Q: What does ML-r²SCAN+U give for Cu1 Hg2 O6 Te1 in #87 (remark: without LO-TO splitting)?
A: The highest zone-center phonon frequency is 698 cm⁻¹.